ML estimates.

- GdNi7O12 in #204: ML-r2SCAN meta-GGA predicted band gap 0.00 eV
- LaMnGaO5 in Pbam: ML-r2SCAN+U predicted band gap 2.19 eV
- Sr2Th2SbSe3 in #139: ML-r2SCAN meta-GGA predicted band gap 0.00 eV
- As8Se3 in R-3m: ML-r2SCAN+D4 predicted band gap 0.00 eV